Estimated by a model fitted to DFT

| formula | method | remark | work of separation [J/m²] |
|---|---|---|---|
| Pb3O4(110) on top of YVO4(100) | ML-r2SCAN+rVV10 | - | 0.62 |
| TiAl(001) on top of KBr(110) | ML-r2SCAN+rVV10 | this method failed a lab check: work of separation | 0.51 |
| In(110) on top of ScAlN2(010) [wurtzite (10-10)] | ML-r2SCAN+rVV10 | this method failed a lab check: work of separation | 1.38 |
| YbIn(100) on top of ScPt3(100) | ML-r2SCAN+rVV10 | - | 3.57 |